Formula; Symmetry; System; Functional; Remark; Ionization energy [eV]
GeWO5; C2/c, No. 15; (100) facet, from the bulk band edges; ML-hybrid DFT (HSE06); -; 9.16
VAsO4; Cmcm, No. 63; (130) facet, from the bulk band edges; ML-r²SCAN+U; -; 6.76
zirconium selenide Zr3Se7; C2/m, No. 12; (10-1) facet, from the bulk band edges; ML-r²SCAN+rVV10; -; 5.61
nickel(II) sulfide; P42/mmc, No. 131; (112) facet, from the bulk band edges; ML-hybrid DFT (HSE06); -; 6.33
nickel palladium lead fluoride Ni5Pd3Pb4F30; R-3c, No. 167; (10-10) facet, from the bulk band edges; ML-r²SCAN+U; -; 8.20
NbZnMgLaN4; P31, No. 144; (10-10) facet, from the bulk band edges; ML-DFT (r2SCAN); -; 3.98
rubidium holmium selenide RbHoSe2; R-3m, No. 166; (10-11) facet, from the bulk band edges; ML-hybrid DFT (HSE06); 4f levels left out; 4.62
Nb3As6P3Pb2O24; P-1, No. 2; (01-1) facet, from the bulk band edges; ML-hybrid DFT (HSE06); -; 7.64
ZnBe5Se2S4; P-1, No. 2; (010) facet, from the bulk band edges; ML-hybrid DFT (HSE06); -; 6.56
CoB2Te4O16; P21/c, No. 14; (10-2) facet, from the bulk band edges; ML-hybrid DFT (HSE06); -; 9.01
NaScHC4N7; P1, No. 1; (01-1) facet, from the bulk band edges; ML-r²SCAN+rVV10; -; 6.33
NbCdO3F; P-1, No. 2; (110) facet, from the bulk band edges; ML-DFT (r2SCAN); -; 7.71
C18H20CoN4O6; P-1, No. 2; (001) facet, from the bulk band edges; ML-r²SCAN+rVV10; -; 4.77
Sr5CaSe6; P21212; (111) surface, from the bulk band edges; ML-DFT (r2SCAN); -; 4.79
barium nickel sulfide Ba2Ni3S8; C2/m, No. 12; (100) facet, from the bulk band edges; ML-hybrid DFT (HSE06); -; 3.79
strontium calcium zinc arsenide SrCaZnAs2; Cmc21, No. 36; (130) facet, from the bulk band edges; ML-hybrid DFT (HSE06); -; 3.35
SVO4; Cmcm; (112) surface, from the bulk band edges; ML-hybrid DFT (HSE06); -; 6.71
strontium manganese oxide Sr7Mn4O12; P21/c, No. 14; (010) facet, from the bulk band edges; ML-hybrid DFT (HSE06); -; 3.48
GaAlAsSb; R3m, No. 160; (11-20) facet, from the bulk band edges; ML-hybrid DFT (HSE06); -; 4.90
Y4MnOSe6; P63mc; (10-10) surface, from the bulk band edges; ML-DFT (r2SCAN); -; 5.71
C10H8CoN14; P-1, No. 2; (2-21) facet, from the bulk band edges; ML-DFT (r2SCAN); -; 5.53
Y6Te13Pb4; P2/m, No. 10; (106) facet, from the bulk band edges; ML-DFT (r2SCAN); -; 5.13
manganese indium scandium fluoride MnInScF6; P312, No. 149; (0001) facet, from the bulk band edges; ML-hybrid DFT (HSE06); -; 6.38
NiO5P; Pna21, No. 33; (010) facet, from the bulk band edges; ML-r²SCAN+U; -; 8.53